Compound & Space group & System & Method & Remark & Result \\
\hline
NiGe on c-BN(110) & - & - & ML-r2SCAN with HSE06 band edges & this method failed a lab check & Ec − EF at the interface 2.8 eV \\
amorphous 71.8SiO₂-16B₂O₃-12.2P₂O₅ (mol%) & - & - & ML-r2SCAN with HSE06's shift & a learned potential made the glass; this method failed a lab check & predicted Tauc band gap 7.9 eV \\
BiCo₂In & P4/mmm & - & ML-HSE06 hybrid DFT & - & predicted VBM–CBM gap 0.0 eV \\
GeRb₂S₂(114) & Immm & from the bulk band edges & ML-r2SCAN+rVV10 & - & IP 3.5 eV \\
Ni(111) in contact with NaCl(001) (rock salt structure) & - & - & ML-r2SCAN+rVV10 with HSE06 band edges & - & Ec − EF at the interface 2.7 eV \\
junction between Ga₀.₄₃₇₅Al₀.₅₆₂₅As and GaP₀.₁₈₇₅As₀.₈₁₂₅, pseudomorphic on In₀.₃₇₅Ga₀.₆₂₅As(001) & - & - & ML-HSE06+SOC & this method failed a lab check & ΔEv (Al₀.₅₆₂₅Ga₀.₄₃₇₅As relative to GaAs₀.₈₁₂₅P₀.₁₈₇₅) -0.3 eV \\
MnP4 & Cc & O on P's site, in the growth that favours it most & ML-r2SCAN with HSE06 band edges & further charges may be stable & defect formation energy at mid-gap 2.7 eV \\
tetragonal thorium nitride iodide (ThNI) & P4/nmm & substitutional Ba on the Th site & ML-r2SCAN+rVV10 with HSE06 band edges & further charges may be stable & E(0/-1) - E_VBM 0.5 eV \\
NaO₂Pr(210) & Fd-3m & from the bulk band edges & ML-HSE06 hybrid DFT & 4f levels left out & IP 5.1 eV \\
FGaO₃Ti & P4₂/m & - & ML-r2SCAN0 & - & electronic contribution to the dielectric constant 3.7 \\
Ir₃Ti & Pm-3m & - & ML-r2SCAN meta-GGA & without LO-TO splitting & highest optical phonon frequency at Γ 217 cm^-1 \\
amorphous Fe₇₆Co₈W₈P₈ & - & - & ML-r2SCAN meta-GGA & a learned potential made the glass & formation energy E_f 0.1 eV per atom \\
SiO₂/HfO₂ (amorphous, oxide dipole layer with Cs/Ta = 75/25) & - & - & ML-r2SCAN meta-GGA & a learned potential made the glass; this method failed a lab check; the HfO2 is largely crystalline & threshold voltage shift ΔVth -1.68 V \\
rhombohedral Bi₂GeTe₄(0001) on an orthorhombic Rb₂ZnCl₄(001) substrate & - & - & ML-r2SCAN+rVV10 with HSE06 band edges & - & ΔEv (Bi₂GeTe₄ relative to Rb₂ZnCl₄) 2.4 eV \\
Mo5CoRh2 & P-4m2 & (001) surface & ML-r2SCAN meta-GGA & - & E_surf 2.8 J m-2 \\
P-4m2 InGaSb2(100) [zincblende (110)] on P21/m TiS3(001) & - & - & ML-r2SCAN+rVV10 & this method failed a lab check & separation work 0.3 J m-2 \\
Al₂GaO₄ & I4₁/a & - & ML-HSE06 hybrid DFT & - & electronic contribution to the dielectric constant 3.5 \\
Al host with Mn solute at T = 550 K & - & - & ML-r2SCAN meta-GGA & - & free energy of solute segregation to grain boundaries -0.1 eV \\
R-3m NaHoS2(10-14) on P63mc ZnO(11-20) & - & - & ML-r2SCAN+rVV10 with HSE06 band edges & 4f levels left out & ΔEv (NaHoS₂ relative to ZnO) 0.8 eV \\
tetragonal InGaP₂(100) [zincblende (110)] covered by cubic ZrRh₃(100) & - & - & ML-r2SCAN+rVV10 with HSE06 band edges & this method failed a lab check & Ec − EF at the interface 0.9 eV \\
BiCuPtSe₃ & P2₁2₁2₁ & Cu–Pt antisite pair, charge: 0 & ML-r2SCAN meta-GGA & - & swap energy ΔE_swap for two nearby atoms 0.8 eV \\
junction between Ga₀.₅₆₂₅In₀.₄₃₇₅Sb and Al₀.₁₂₅In₀.₈₇₅As, pseudomorphic on In₀.₈₇₅Al₀.₁₂₅As(001) & - & - & ML-HSE06+SOC & this method failed a lab check & ΔEv (In₀.₄₃₇₅Ga₀.₅₆₂₅Sb relative to In₀.₈₇₅Al₀.₁₂₅As) 0.9 eV \\
CuGa₁₂Mg₄ & Im-3m & - & ML-r2SCAN meta-GGA & - & free-carrier plasma frequency 6.9 eV \\
AlMgS₄Y & Imma & missing yttrium atom (V_{Y}), at the chemical potential limit most favorable to the defect & ML-r2SCAN+rVV10 with HSE06 band edges & further charges may be stable & defect formation energy at mid-gap 3.0 eV \\